ML estimates for possibly hypothetical materials (not first-principles results).

ML-r2SCAN run on intermetallic FeIrZnGa (space group F-43m) finished: plasma frequency = 4.6 eV
ML-r2SCAN run on Y2CrAuC (space group P4/mmm) finished: plasma frequency = 3.4 eV
ML-r2SCAN run on Nb2WIr (space group P4/mmm) finished: plasma frequency = 5.7 eV
ML-r2SCAN, from the Fermi surface run on BaCa3Pt (space group Pmn21) finished: mean plasma frequency = 1.9 eV
ML-r2SCAN run on intermetallic HfAl₆HgPd (space group C2/m) finished: plasma frequency = 4.4 eV
ML-r2SCAN+rVV10 run on BaPd2SnSe4 (space group I-42m) finished: plasma frequency = 1.9 eV
ML-r2SCAN run on SrLa2Cu2Nb7 (space group R-3m) finished: plasma frequency = 3.4 eV
ML-r2SCAN run on Zr6RhZn5 (space group Cmmm) finished: plasma frequency = 2.2 eV
ML-r2SCAN run on BaZrGe₂ (barium zirconium germanide) (space group R-3m) finished: plasma frequency = 3.0 eV
ML-r2SCAN run on intermetallic Sr₈PtAgAu₂ (space group P2/m) finished: plasma frequency = 2.4 eV
ML-r2SCAN run on intermetallic MnCo₁₀Ga₉ (space group P-6m2) finished: plasma frequency = 3.2 eV
ML-r2SCAN run on intermetallic Ta₉Mo₄Ni (space group P6₃/mmc) finished: plasma frequency = 2.5 eV
ML-r2SCAN run on In2Ge5Sn (space group Immm) finished: plasma frequency = 5.4 eV
ML-r2SCAN run on Co₄SbGa₅ (space group P4/mmm) finished: plasma frequency = 4.1 eV
ML-r2SCAN run on Hf6Si5 (space group C2/m) finished: plasma frequency = 2.9 eV
ML-r2SCAN run on intermetallic CrIr₃Ga₂ (space group Cmmm) finished: plasma frequency = 2.8 eV